Surrogate-model predictions

[ML-predicted HSE06] cubic In2O3 (Ia-3), diffusion of interstitial carbon, bixbyite, charge state +2: migration barrier = 1.68 eV
[ML-estimated HSE06] monoclinic ZrO2 (P21/c), diffusion of interstitial aluminum, monoclinic, charge state +3: migration barrier = 2.25 eV
[surrogate HSE06] CuAu-I ordered InGaAs2, defect pair of niobium substituting for indium and tin substituting for indium, alloy with ordered site occupancy: E_b (Nb_In^2+ + Sn_In^+ → (Nb_In-Sn_In)^3+, energy released on pairing) = -0.51 eV
[surrogate HSE06] alpha-Al2O3 (R-3c), defect pair of an oxygen vacancy and a chromium interstitial defect (remark: shallow levels aren't counted): triple donor level (3+/2+) below E_c = 5.75 eV
[estimated HSE06] beta-Ga2O3, defect pair of molybdenum substituting for gallium and tin substituting for gallium: E_b (Fermi level at the conduction band minimum, energy released on pairing) = -0.03 eV
[ML-estimated r2SCAN] hexagonal WSe2 (P63/mmc), diffusion of interstitial tin, bulk 2H, charge state 0: migration barrier = 1.14 eV
[ML-HSE06] cubic CaF2 (Fm-3m), defect pair of molybdenum substituting for calcium and oxygen substituting for fluorine: E_b (Fermi level at the conduction band minimum, energy released on pairing) = -0.31 eV
[estimated HSE06] α-quartz SiO2, defect pair of magnesium substituting for silicon and a chromium interstitial defect: E_b (neutral pair from neutral constituents, energy released on pairing) = 6.49 eV